Estimated by a model fitted to DFT

## SnO (P4/nmm), silver migration by the interstitial mechanism, tetragonal, charge +2
estimated r2SCAN results
migration energy: 0.53 eV

## α-quartz SiO2, interstitial chromium paired with a fluorine atom at an interstitial site
ML-predicted HSE06 results
remark: shallow levels aren't counted
+1/0 transition level relative to the CBM (downward): 3.94 eV

## monoclinic HfO2, nearest-neighbour configuration of Li substituting for Hf and an interstitial Be atom
ML-predicted HSE06 results
binding energy of the +1 complex: 1.69 eV

## ZnO, +3 state of diffusing Ru interstitials, wurtzite
surrogate r2SCAN results
activation energy for migration: 1.31 eV

## 4H-SiC, Na_i interstitial beside Na on the Si site
estimated HSE06 results
pair binding energy for a Fermi level at the conduction band's bottom: 2.09 eV

## wurtzite AlN, nearest-neighbour pair of a single Be atom replacing Al and C on the Al sublattice
ML-HSE06 results
binding energy (positive if they attract) (Fermi level at the conduction band's bottom): -0.98 eV

## bixbyite In2O3 (Ia-3), complex of Ca at an In site and a Cu atom at an interstitial site
estimated HSE06 results
remark: shallow levels aren't counted
+1/0 level below the conduction band minimum: 0.65 eV

## zircon-type HfSiO4, C on O's site next to Sn on Hf's site
ML-HSE06 results
remark: shallow levels aren't counted
-2/-4 ionization level above the VBM: 6.34 eV

## monoclinic ZrO2, complex of gallium on the zirconium site and interstitial oxygen
ML-predicted HSE06 results
remark: shallow levels aren't counted
position of the -1/-3 level above the VBM: 2.7 eV

## zinc-blende InP, C occupying one P site paired with Te on the P sublattice at nearest-neighbour distance
surrogate HSE06 results
equilibrium binding energy at the conduction band's bottom: 0.39 eV

## α-Al2O3, As atom occupying an Al site next to an extra, interstitial C atom
ML-estimated HSE06 results
binding energy for As_Al(0) + C_i(-2) → As_Al–C_i(-2): 2.05 eV

## wurtzite GaN (P63mc), Nb on Ga's site next to interstitial N
ML-HSE06 results
remark: shallow levels aren't counted
transition level above valence band (+1/0): 2.52 eV

## SrTiO3 (I4/mcm), fluorine migration by the interstitial mechanism, tetragonal, charge -1
ML-HSE06 results
rate-limiting migration barrier: 0.95 eV

## GeO2, interstitial Nb atoms carrying total charge +5, α-quartz
surrogate HSE06 results
long-range migration barrier: 1.36 eV

## beta-Ga2O3, C on O's site next to Mn on Ga's site
ML-estimated HSE06 results
defect-pair binding energy for C_O(0) + Mn_Ga(0) → C_O–Mn_Ga(0): 0.36 eV

## bixbyite Y2O3, Be_i interstitial beside Ga at an Y site
ML-estimated HSE06 results
binding energy (positive if they attract) (Fermi level at the conduction band's bottom): 0.85 eV

## cuprite Cu2O, Al on Cu's site next to interstitial N
surrogate HSE06 results
binding energy (positive if they attract) (Fermi level at mid-gap): 1.69 eV

## zinc-blende SiGe, P_Si-Zr_Ge pair, an ordered alloy
ML-HSE06 results
binding energy of the complex formed via P_Si(+1) + Zr_Ge(0) → P_Si–Zr_Ge(+1): 0.39 eV

## zinc-blende ZnTe, F on the Te site paired with a Te vacancy in charge state +3
ML-estimated r2SCAN results
migration barrier: 1.39 eV

## rutile SnO2, Be at a Sn site next to substitutional Sb on the Sn sublattice
ML-estimated HSE06 results
E_B (neutral): 2.43 eV

## zinc-blende BN, Cl interstitial beside S replacing a N atom
ML-predicted HSE06 results
binding energy of the complex formed via S_N(+1) + Cl_i(+1) → S_N–Cl_i(+2): -0.96 eV

## hexagonal La2O3, Se_O-Li_i complex
ML-estimated HSE06 results
remark: shallow levels aren't counted
ε(+5/+3) above the valence band maximum: 0.87 eV

## silicon, one Be atom in an interstitial position next to one C atom in place of a host Si atom
ML-estimated HSE06 results
E_B (neutral): 0.54 eV